Properties predicted by machine learning for materials that may not exist (not simulated directly).

[ML-r²SCAN] TmSi₃GeRh₆ in P6̄m2: ε2 at 633 nm = 21.8
[ML-r²SCAN] Zn₃Se₂S₈ in P4̄n2: longitudinal d_max = 1.6 pC/N
[ML-r²SCAN] Ca₃ErRhO₆ in R3̄c: maximum phonon wavenumber = 638 1/cm
[ML-r²SCAN] Zr₆Au₅Rh in P2/m: root-mean-square Fermi velocity = 3.78 ×10⁵ m/s